Rough figures, taken from calculations and perturbed at random.

The entry for a Zr monovacancy paired with an O monovacancy in zircon-type ZrSiO$_4$ (remark: the host may rearrange around v_O–v_Zr(+2); v_O–v_Zr(+2) may not be converged) records the approximate hybrid DFT (HSE06) (0/+2) thermodynamic transition level below the conduction band edge as 5.33 eV.
The approximate r2SCAN+rVV10 with HSE06 band edges data give the p-type Schottky barrier height for the NiSi$_2$(111)/InGaO$_3$(0001) interface (remark: this method failed a lab check: a barrier's change between two metals on one substrate) as 4.00 eV.
Within approximate r2SCAN+rVV10 with HSE06 band edges, the CBM of HfNI relative to phosphorene for 1L-HfNI/1L-phosphorene comes to about -0.4 eV.
For the VBM of GaSe relative to HfSe$_2$ of HfSe2 on GaSe (remark: this method failed a lab check: barrier for holes), approximate r2SCAN+rVV10 with HSE06 band edges yields about -0.5 eV.
Approximate DFT (r2SCAN) | Ar$_{\mathrm{i}}$ diffusion in gallium(III) arsenide (F$\bar{4}$3m, zinc-blende, charge state 0) | migration barrier in all three dimensions | about 1.2 eV
Within the approximate dielectric-dependent hybrid with spin–orbit coupling approximation, the CBM of BiIn$_{0.25}$Lu$_{0.75}$O$_3$ relative to PbHf$_{0.75}$Sn$_{0.25}$O$_3$ for the junction between PbHf$_{0.75}$Sn$_{0.25}$O$_3$ and BiIn$_{0.25}$Lu$_{0.75}$O$_3$ grown on SrSnO$_3$(001) (remark: this method failed a lab check: barrier for electrons) takes the value 0.73 eV.
The entry for Ga in Co at 750 K records the approximate DFT (r2SCAN) GB segregation energy at the energetically preferred site as about -0.3 eV.
The approximate hybrid DFT (HSE06) prediction for the metastable (−2/−1) thermodynamic transition level below the conduction band edge of interstitial H paired with a La-for-Zr substitution in HZO (Pc, an ordered alloy) is about 3.51 eV.
If approximate r2SCAN+rVV10 with HSE06 band edges is used for the HfTe$_3$(001)/NaErS$_2$(10$\bar{1}$4) interface (remark: this method failed a lab check: a barrier's change between two metals on one substrate; 4f levels left out), the resulting p-type Schottky barrier height is about 0.36 eV.
If you need the complex binding energy (energy released on pairing) for neutral pair from neutral constituents for interstitial F paired with a La-for-Hf substitution in baddeleyite-type hafnia (remark: the host may rearrange around La_Hf–F_i(0); the host may rearrange around F_i(0); F_i can rearrange into a lower defect), approximate hybrid DFT (HSE06) gives 2.5 eV.
We report the approximate hybrid DFT (HSE06) (−3/−2) thermodynamic transition level below the conduction band edge for a Nb-for-Zr substitution paired with a Ca-for-Zr substitution in monoclinic zirconium dioxide as about 0.1 eV.
